# Values estimated by a neural network (not first-principles results)

formula & theory & remark & conduction band offset Ec(second layer) − Ec(first layer) [eV] \\
\hline
In0.5625Ga0.4375As0.625P0.375/Al0.375Ga0.625As0.625Sb0.375 heterojunction on a (001) InAs substrate & ML-HSE06+SOC & this method failed a lab check & 0.49 \\
In0.125Al0.875As0.0625P0.9375/In0.25Al0.75As0.5P0.5 on GaP(110) & ML-HSE06+SOC & this method failed a lab check & -0.06 \\
InSb0.125As0.875/InP0.875As0.125 heterojunction on a (001) InAs0.375P0.625 substrate & ML-HSE06+SOC & this method failed a lab check & 0.40 \\
In0.25Ga0.75As0.25Sb0.75/Ga0.75In0.25As heterojunction on a (001) In0.75Al0.25As substrate & ML-HSE06+SOC & this method failed a lab check & -0.45 \\
Al0.25In0.75P/Al0.5Ga0.5As0.75P0.25 heterojunction on a (110) GaAs0.5P0.5 substrate & ML-HSE06+SOC & this method failed a lab check & 0.18 \\
Al0.375In0.625P/In0.375Al0.625As0.6875P0.3125 heterojunction on a (001) InP substrate & ML-HSE06+SOC & this method failed a lab check & 0.00 \\
Si/In0.625Ga0.375As0.625P0.375 heterojunction on a (001) AlAs0.25Sb0.75 substrate & ML-HSE06+SOC & this method failed a lab check & 0.28 \\
GaSb/In0.1875Al0.0625Ga0.75As heterojunction on a (001) AlP0.625Sb0.375 substrate & ML-HSE06+SOC & this method failed a lab check & -0.47 \\
AlSb0.4375P0.5625/Sn0.03125Ge0.96875 heterojunction on a (001) Ge substrate & ML-HSE06+SOC & this method failed a lab check & 0.12 \\
Zn0.5Cd0.5Se/MgSe on GaAs(001) & ML-HSE06+SOC & this method failed a lab check & 0.89 \\
CdS/Hg0.5625Zn0.25Mg0.1875S on InP(110) & ML-HSE06+SOC & this method failed a lab check & -0.43 \\
Ge0.875Sn0.125/Si0.6875Ge0.1875Sn0.125 on Ge(001) & ML-HSE06+SOC & this method failed a lab check & -0.25 \\
Ga0.6875In0.3125As/GaP0.3125As0.6875 heterojunction on a (001) GaAs substrate & ML-HSE06+SOC & this method failed a lab check & 0.46 \\
In0.4375Al0.4375Ga0.125As0.25P0.75/In0.5Al0.1875Ga0.3125As heterojunction on a (001) InP substrate & ML-HSE06+SOC & this method failed a lab check & -0.52 \\
In0.25Al0.75As0.125P0.875/Ga0.5625Al0.4375As heterojunction on a (001) GaAs substrate & ML-HSE06+SOC & this method failed a lab check & 0.42 \\
In0.4375Al0.3125Ga0.25As/Al0.625In0.375As heterojunction on a (001) InP substrate & ML-HSE06+SOC & this method failed a lab check & 0.37 \\
AlSb0.625P0.375/Al0.5625Ga0.4375As0.0625Sb0.9375 heterojunction on a (110) InAs substrate & ML-HSE06+SOC & this method failed a lab check & 0.33 \\
MgS0.75Se0.0625Te0.1875/InP on InP(001) & ML-HSE06+SOC & this method failed a lab check & -0.90 \\
In0.625Al0.1875Ga0.1875As/In0.9375Al0.0625As0.3125P0.6875 heterojunction on a (001) In0.625Al0.375As substrate & ML-HSE06+SOC & this method failed a lab check & 0.11 \\
In0.4375Al0.3125Ga0.25As/In0.5Al0.5As0.5P0.5 heterojunction on a (001) InP substrate & ML-HSE06+SOC & this method failed a lab check & 0.42 \\
Ga0.75In0.25As/GaSb0.375As0.625 heterojunction on a (001) Zn0.875Cd0.125Te substrate & ML-HSE06+SOC & this method failed a lab check & 0.26 \\
MgSe0.8125S0.1875/In0.375Al0.5625Ga0.0625As0.75P0.25 heterojunction on a (001) InP substrate & ML-HSE06+SOC & this method failed a lab check & -0.26 \\
In0.4375Ga0.5625As/AlAs0.5625Sb0.4375 on AlP(001) & ML-HSE06+SOC & this method failed a lab check & -0.03 \\
Ge/Ge0.5Si0.5 heterojunction on a (110) ZnS0.25Te0.75 substrate & ML-HSE06+SOC & this method failed a lab check & 0.07 \\
Al0.25Ga0.75As0.5625P0.1875Sb0.25/Si0.1875Ge0.6875Sn0.125 heterojunction on a (001) GaAs substrate & ML-HSE06+SOC & this method failed a lab check & -0.27 \\
Si0.71875Ge0.28125/Si0.1875Ge0.8125 on Si(110) & ML-HSE06+SOC & this method failed a lab check & 0.07 \\
Ge/Cd0.625Zn0.375S heterojunction on a (001) GaAs substrate & ML-HSE06+SOC & this method failed a lab check & -0.29 \\
GaSb/AlP0.125As0.875 heterojunction on a (110) InAs substrate & ML-HSE06+SOC & this method failed a lab check & -0.30 \\
In0.6875Al0.1875Ga0.125As/Al0.3125Ga0.6875As0.8125Sb0.1875 on InP(001) & ML-HSE06+SOC & this method failed a lab check & 0.42 \\
Ge/Ge0.96875Sn0.03125 on GaAs(110) & ML-HSE06+SOC & this method failed a lab check & -0.05 \\
Mg0.125Cd0.1875Zn0.6875O/CdSe heterojunction on a (0001) ZnO substrate & ML-HSE06+SOC & this method failed a lab check & -0.25 \\
In0.0625Al0.9375N/In0.0625Al0.0625Ga0.875N on Al0.1875Ga0.8125N(0001) & ML-HSE06+SOC & this method failed a lab check & -1.11 \\